Compound; Space group; Functional; Result
NdCu4BiN2O12; Pnma; ML-r2SCAN and HSE06; electronic contribution to the dielectric constant 4.20
KMgBS3; C222; ML-r²SCAN; electronic contribution to the dielectric constant 3.50
SrLa3Cu4Sb3S12; R3m; ML-r²SCAN; r2SCAN high-frequency relative permittivity 8.7
ordered Ba0.75Ca0.25La2F8; P1; ML-PBE0; electronic contribution to the dielectric constant 2.46
Sr2AuO2Cl; R-3m; ML-HSE; electronic contribution to the dielectric constant 3.39
C9H9N3O6; P-1; ML-r2SCAN and r2SCAN+rVV10; electronic contribution to the dielectric constant 2.88
SiTe2; R3; ML-r²SCAN; r2SCAN high-frequency relative permittivity 7.19
Ca5(BO3)3F; Pnma; ML-r²SCAN; electronic contribution to the dielectric constant 2.82
actinium cadmium manganese oxide (Ac2CdMnO6); C2/m; ML-r2SCAN+U and HSE06; electronic contribution to the dielectric constant 5.06
H11C13BrO2; P2_1/c; ML-HSE; electronic contribution to the dielectric constant 3.01
strontium beryllium iron nitride (SrBe9FeN9); Cm; ML-r²SCAN; electronic contribution to the dielectric constant 7.19
BaSrAgSb; P21; ML-r2SCAN and r2SCAN+rVV10; electronic contribution to the dielectric constant 18.4